Surrogate-model predictions

{"compound": "m-hafnium oxide", "system": "nearest-neighbor Ba_Hf–Mn_i pair", "method": "surrogate HSE06", "binding energy (positive if they attract) (Ba_Hf(-2) + Mn_i(+2) → Ba_Hf–Mn_i(0)) [eV]": 1.48}